Q: What does ML-HSE06 + spin-orbit coupling give for In0.4375Al0.3125Ga0.25As/In0.625Ga0.375P on GaAs(001) (remark: this method failed a lab check)?
A: The band offset CBM(In0.625Ga0.375P) − CBM(In0.4375Al0.3125Ga0.25As) is 0.07 eV.

Task: estimate the ML-DFT (r2SCAN) result for LaAs3O6 in P2_1/m.
Answer: hole effective mass 2.51 m0

Q: What does ML-DFT (r2SCAN) give for VIr deposited on Ga2AsP (110)?
A: The energy per unit interface area is 1.01 J/m².

Task: estimate the ML-DFT (r2SCAN) result for the (0001) Cd2MgS3 surface in P3m1 (from the bulk band edges).
Answer: E_vac − E_VBM 6.07 eV

Task: estimate the ML-r2SCAN+rVV10 with HSE06 band edges result for a missing thallium atom in K3Tl3SrI8 in R-3m (in the growth limit that most favours this defect) (remark: further charges may be stable).
Answer: formation energy ΔE_f with the Fermi level at the center of the bandgap 0.16 eV

Q: What does ML-DFT (r2SCAN) give for crystalline HfZrN2 on amorphous SiO2 (remark: a learned potential made the glass)?
A: The unrelaxed interfacial separation energy per unit area is 0.79 J/m².

Task: estimate the ML-r2SCAN with HSE06 band edges result for niobium substituting for titanium in TiO2 in P2_1/c (in the growth limit that most favours this defect) (remark: further charges may be stable).
Answer: formation energy ΔE_f with the Fermi level at the center of the bandgap -0.07 eV

Task: estimate the ML-DFT (r2SCAN) result for a dilute Cu solute in Mo in Im-3m.
Answer: solution enthalpy referenced to the pure solute element 1.12 eV

Task: estimate the ML-HSE06 + spin-orbit coupling result for the MgO/In0.25Al0.75N heterojunction on GaN(10−10) (remark: this method failed a lab check).
Answer: band offset CBM(In0.25Al0.75N) − CBM(MgO) -0.80 eV

Q: What does ML-r2SCANh give for TiPtO4 in C2/c?
A: The static dielectric constant ε_0 is 22.1.

Q: What does ML-r2SCAN+rVV10 give for amorphous tungsten silicon oxide (W0.8Si0.2O2.8) (remark: a learned potential made the glass)?
A: The mass per unit volume is 4.84 g/cm³.

Q: What does ML-r2SCAN+rVV10 with HSE06 band edges give for Fm-3m YH2(110) on R3m InSe(0001) (remark: this method failed a lab check)?
A: The Schottky barrier to the conduction band is 0.22 eV.

Task: estimate the ML-DFT (r2SCAN) result for V3Sb deposited on AlGaN2 (0001).
Answer: energy per unit interface area 0.92 J/m²

Q: What does ML-hybrid DFT (HSE06) give for amorphous SiYON (32 at.% Si, 3.2 at.% Y, 57.1 at.% O and 7.8 at.% N) (remark: a learned potential made the glass)?
A: The estimated gap with tail states is 5.02 eV.

Q: What does ML-DFT (r2SCAN) give for Mg2ZrAl4Mn in I4/mmm?
A: The ħω_p is 3.62 eV.

Q: What does ML-r2SCAN+rVV10 with HSE06 band edges give for P6/mmm VB2(10-11) on R-3m Ca2PI(10-14), fit 4 (remark: this method failed a lab check)?
A: The Schottky barrier to the conduction band is 0.92 eV.

Q: What does ML-r2SCAN+D4 give for MgZnCl4 in P2_1/c?
A: The bulk elastic modulus is 17.7 GPa.

Task: estimate the ML-DFT (r2SCAN) result for Mo3Ga in Pm-3n.
Answer: average linear thermal expansion coefficient at 300 K 6.1 ×10⁻⁶ K⁻¹

Q: What does ML-HSE06 + spin-orbit coupling give for the In0.1875Ga0.8125P/Al0.5625Ga0.4375As0.875P0.125 heterojunction on Ge(110) (remark: this method failed a lab check)?
A: The band offset VBM(In0.1875Ga0.8125P) − VBM(Al0.5625Ga0.4375As0.875P0.125) is -0.04 eV.

Q: What does ML-DFT (r2SCAN) give for Ta4Rh5As5 in I-4?
A: The hole effective mass is 1.78 m0.

Q: What does ML-r2SCAN, quasi-harmonic to first order give for Sc2PtC in P6/mmm?
A: The direction-averaged linear expansion coefficient α_L(300 K) computed with the r2SCAN functional is 9.5 ×10⁻⁶ K⁻¹.

Q: What does ML-DFT (r2SCAN) give for amorphous P47Se46Sb7 (remark: a learned potential made the glass)?
A: The total dielectric constant (electronic + ionic) is 12.6.

Task: estimate the ML-DFT (r2SCAN) result for a neutral missing bismuth atom in Mg6GaBi in Amm2 (Bi-rich conditions).
Answer: formation energy E_f 1.28 eV

Task: estimate the ML-DFT (r2SCAN) result for Na4Al3InSe8 in C2/c.
Answer: high-frequency dielectric constant 5.16